Estimated by a model fitted to DFT

We ran ML-HSE06 on a single Mo atom replacing Zr directly beside S occupying one O site in monoclinic ZrO2 (P21/c) (remark: shallow levels aren't counted) and found that its ε(+8/+6) − E_V is 0.61 eV.